ML-r2SCAN meta-GGA predicts that Ca8ZnInGa6 in Pmmm, #47 has a predicted bandgap of 0.00 eV. ML-r2SCAN+rVV10 predicts that amorphous Ta17.5Y9.9Al5.6O67 (remark: a learned potential made the glass) has a density (d) of 6.68 g/cm^3. ML-r2SCAN+rVV10 with HSE06 band edges predicts that a TaB2 (10-12) contact on Ca3SnO (100) (remark: this method failed a lab check) has an n-type barrier height of 0.71 eV. ML-r2SCAN meta-GGA gives LaNd2Si2 in P4/mbm, #127 a G-modulus of 42.3 GPa.